MgScGaTiO₆(011̄2) (space group R3), from the bulk band edges by ML-DFT-r2SCAN → VBM depth below vacuum 6.55 eV